Output of a DFT surrogate for possibly hypothetical materials (not simulated directly)

When AgNbO5Si (space group #15) is calculated with ML-r2SCAN shifted to the HSE06 gap, the long-wavelength birefringence is 0.093. We ran ML-DFT-r2SCAN on ScPaGa3Ge6 (space group R-3) and found that its reflectance at the dip is 58.5 %. We ran ML-DFT-r2SCAN on ClH10NO2PtSn11 (space group #2) and found that its r2SCAN gap without SOC is 0.98 eV. We ran ML-r2SCAN+U on Ca14CuNi7O43Te7 (space group #14) and found that its DOS effective mass m*_DOS (holes) is 5.3 m0. When AlB6LaO18Sr6 (space group #148) is calculated with ML-r2SCAN shifted to the HSE06 gap, the photon energy at which the direct absorption coefficient reaches 10 μm⁻¹ is 7.43 eV. We ran ML-r2SCAN+rVV10 on Au3Ba8S (space group #166) and found that its ε2 at 1.25 eV excluding the intraband (Drude) term is 14.4. When the VC(001)–Sr(001) interface is calculated with ML-r2SCAN+rVV10, the interface distance d_int is 2.48 angstrom. We ran ML-DFT-r2SCAN on AsB3Ba2HfO10 (space group #139) and found that its m*_pol (electron) is 4.4 m0.